Estimated by a model fitted to DFT

Crystal & Symmetry & System & Theory & Pairing energy (Sr$_{\mathrm{Si}}^{2-}$ + Na$_{\mathrm{i}}^{+}$ -> (Sr$_{\mathrm{Si}}$-Na$_{\mathrm{i}}$)$^{-}$, energy cost of separating the pair) [eV] \\
\hline
alpha-quartz SiO2 & P3221 & Sr on Si's site next to interstitial Na & ML-HSE06 & 2.69 \\